Learned estimates of DFT results for possibly hypothetical materials (not first-principles results).

formula	space group	functional	static dielectric constant ε_0
Bi2Te3	R-3, No. 148	ML-r2SCAN and r2SCAN+rVV10	63
BaZr3CdO8	C2/m, No. 12	ML-r²SCAN	18
LiAg2SbTe2Se2	Cc, No. 9	ML-r2SCAN and r2SCAN+rVV10	13
LaTaO4	Pbcm, No. 57	ML-r²SCAN	53
MnSn6Ge7Se14	R3	ML-r2SCAN+rVV10	44
Ba(N3)2	Fddd, No. 70	ML-r2SCANh	7
CoSeTa2O8	Immm, No. 71	ML-r2SCAN+U, with HSE06's ε∞	42
NpNbTeO3	P1, No. 1	ML-r2SCAN+U+rVV10, with HSE06's ε∞	23
YAgO2	R-3m, No. 166	ML-HSE	10
Hg6Ti2O7	P-4n2, No. 118	ML-r²SCAN	16
Ti3Co3P2O14	P-1	ML-r2SCAN+U and PBEsol+U	16
Zr4BiRu3O14	P-1, No. 2	ML-PBEsol+U	33
Zn4GeRuPt2O12	R-3m	ML-r²SCAN	16
KZr2Ni2BiSb2	P3m1, No. 156	ML-r2SCANh	19
Na4HgP2	R-3m, No. 166	ML-r2SCAN and r2SCAN+rVV10	8
AcYO2Se	P21/m, No. 11	ML-r²SCAN	15
Sr3MgIrO6	C2/c, No. 15	ML-PBEsol+U	15
Ba2AgSbO6	I4/m	ML-r²SCAN	21
Mg14VNi7O29	Imma, No. 74	ML-PBEsol+U	11
TlBr3	Pnma, No. 62	ML-r2SCAN and r2SCAN+rVV10	16
Na3Sr3In3AsP5	P63mc, No. 186	ML-r²SCAN	16
CaSn(PO4)2	C2/m	ML-r²SCAN	9
Na2Al2GeSe6	Imma, No. 74	ML-r2SCAN+rVV10	11
AgAsO3	R-3, No. 148	ML-r²SCAN	11
Na18MnZn2S12	P42/mcm, No. 132	ML-r2SCAN and r2SCAN+rVV10	7
YSi2N3	Pba2, No. 32	ML-r²SCAN	14
Al8Te7SeF8	Cm, No. 8	ML-r²SCAN	9
Bi3CuO6	P2/m, No. 10	ML-r²SCAN	38
CaNbCrO5	P21/c	ML-r2SCAN+U, with PBEsol+U's ε∞	24
Cu2As2O7	Fdd2, No. 43	ML-PBEsol+U	10
Ba3CaH2S3	P4/mmm, No. 123	ML-r2SCAN and r2SCAN+rVV10	13
CdS2	Pa-3, No. 205	ML-HSE	12